Properties predicted by machine learning for possibly hypothetical materials (not calculations):

LiAgH8F10 (Cc) | ML-PBE0 | predicted E_gap: 6.54 eV
Cu2HfSn (P63/mmc), (10-11) surface | ML-r2SCAN | work function Φ: 4.22 eV